Estimates, from a fitted model

The ML-estimated work function of BaCuSH, for what it's worth, is 3.26 electron volts.